ML-r2SCAN+rVV10 gives molybdenum (111)/ML hafnium disulfide an unrelaxed W_sep of 2.15 J/m2. ML-r2SCAN+rVV10 gives monolayer α-In2Se3 (octahedral In down) on TiN(100) an unrelaxed W_sep of 1.04 J/m2. ML-r2SCAN+rVV10 predicts that cobalt disilicide (110)/ML tin monoxide has an unrelaxed W_sep of 1.43 J/m2. ML-r2SCAN+rVV10 gives monolayer α-In2Se3 (octahedral In down) on Zn(10-10) an unrelaxed W_sep of 0.52 J/m2. ML-r2SCAN+rVV10 predicts that vanadium (110)/ML MoSi₂N₄ has an unrelaxed W_sep of 1.10 J/m2. ML-r2SCAN+rVV10 gives rhenium (0001)/ML phosphorene an unrelaxed W_sep of 3.81 J/m2. ML-r2SCAN+rVV10 gives hafnium (101̄0)/ML tungsten diselenide an unrelaxed W_sep of 1.67 J/m2. ML-r2SCAN+rVV10 gives gold (111)/ML tungsten diselenide an unrelaxed W_sep of 0.62 J/m2. ML-r2SCAN+rVV10 gives bismuth (011̄2)/ML molybdenum ditelluride an unrelaxed W_sep of 0.36 J/m2. ML-r2SCAN+rVV10 predicts that molybdenum (110)/ML bismuth selenide has an unrelaxed W_sep of 4.78 J/m2. ML-r2SCAN+rVV10 predicts that molybdenum disilicide (110)/ML hafnium disulfide has an unrelaxed W_sep of 0.76 J/m2. ML-r2SCAN+rVV10 predicts that Ti₃C₂Cl₂/ML MoSSe (Se side down) has an unrelaxed W_sep of 0.29 J/m2. ML-r2SCAN+rVV10 predicts that hafnium (0001)/ML hafnium diselenide has an unrelaxed W_sep of 1.97 J/m2. ML-r2SCAN+rVV10 predicts that tantalum disulfide/ML tungsten diselenide has an unrelaxed W_sep of 0.35 J/m2. ML-r2SCAN+rVV10 predicts that monolayer α-In2Se3 (tetrahedral In down) on As(01-12) has an unrelaxed W_sep of 0.28 J/m2. ML-r2SCAN+rVV10 gives zirconium silicon selenide/ML tin disulfide an unrelaxed W_sep of 0.23 J/m2.